Task: estimate the ML-r2SCAN with hybrid band edges result for amorphous BSmO3 on 4H-SiC (remark: a learned potential made the glass; this method failed a lab check; 4f levels left out).
Answer: conduction band offset (CBO, barrier for electrons) 1.24 eV

Q: What does ML-RPBE give for the (112) surface of Sc3Pt4Si4 (Immm)?
A: The surface energy γ is 1.28 J/m².

Q: What does ML-r2SCAN+rVV10 with HSE06 band edges give for monolayer PtSe2 in contact with AuAl2(111) (remark: this method failed a lab check)?
A: The barrier height Φ_Bn is 0.88 eV.

Task: estimate the ML-r2SCAN result for the Al3Ti/amorphous HfO2 interface (remark: a learned potential made the glass; this method failed a lab check).
Answer: metal gate effective work function 3.49 eV

Q: What does ML-r2SCAN+rVV10 with HSE06 band edges give for Fe(110) on ZrO2(110) (polar orthorhombic hafnia structure)?
A: The barrier height Φ_Bn is 1.83 eV.

Q: What does ML-r2SCAN give for the crystalline Ni3Ir/amorphous ZrO2 interface, with 4.5 O/nm² at the interface (remark: a learned potential made the glass)?
A: The unrelaxed W_sep is 2.17 J/m².

Task: estimate the ML-r2SCAN result for ErS on BAs(001).
Answer: energy per unit interface area 0.23 J/m²

Task: estimate the ML-r2SCAN+U result for the (11-20) facet of Ni4SiO7 (P63).
Answer: valence band maximum below the vacuum level 6.11 eV

Task: estimate the ML-r2SCAN+rVV10 result for the (120) facet of Rb4Nd3SmO8 (Amm2) (remark: 4f levels left out).
Answer: valence band maximum below the vacuum level 3.42 eV

Q: What does ML-r2SCAN+rVV10 give for hexagonal ZnO(10-10) grown on tetragonal Cs2HgO2(110) (remark: this method failed a lab check)?
A: The W_sep is 0.89 J/m².

Task: estimate the ML-r2SCAN result for the (11-20) facet of LiIr2Sn3 (P63/mmc).
Answer: surface energy γ 1.06 J/m²

Q: What does ML-r2SCAN, quasi-harmonic to first order give for Sn2CdPt (Cmcm)?
A: The mean linear thermal expansion coefficient at 300 K from r2SCAN is 15.7 ppm/°C.

Q: What does ML-r2SCAN on a learned potential's paths give for Cl vacancy migration in Li3Si2O8Cl (C2/c) (ion charge: -1, path: the easiest)?
A: The E_mig is 1.96 eV.

Q: What does ML-r2SCAN+rVV10 with HSE06 band edges give for rhombohedral Sr2NI(10-14) with a cubic AuZn(110) overlayer, coincidence cell 2 (remark: this method failed a lab check)?
A: The barrier height Φ_Bn is 1.72 eV.

Q: What does ML-r2SCAN with HSE06 band edges give for PdCu3 in contact with GaP(100) (remark: this method failed a lab check)?
A: The barrier height Φ_Bn is 1.26 eV.

Q: What does ML-r2SCAN give for the (001) facet of La3Pd4Ag4 (Immm)?
A: The work function is 3.60 eV.